Estimates, from a fitted model

# ML-estimated band-gap energy [electron volts]
Cu2Sn0.19Si0.81S3: 1.98
Pb0.9Ag0.1Se: 0.39
K2Dy4Ag4S9: 2.31
Al13Se21Tl3: 2.77
EuAl2SiSe6: 2.55
Si0.9C0.1Ge: 0.90
Cu1.9008Mg0.0192O0.78N0.3 (Pn-3m, no. 224): 2.11
NiO3Si: 4.65
TbIn3S5.97O0.03: 1.19
Sb2Se2.23S0.77: 1.24
BaSi0.1Ag2Sn0.9S4: 1.84
KZn2GaO4: 3.73
Zr0.6Ti0.4SnSe3: 0.79
Ca1.95Eu0.05ZnAs2: 1.41
AgGaHgTe3 (Cm, no. 8): 0.67
AgGaS4Si: 3.44